Estimates for ideal, clean interfaces

According to surrogate r2SCAN+rVV10, a film of Pb₃O₄ (110) on La₂O₂S (0001) has a work of separation W_sep of 0.6 J/m^2.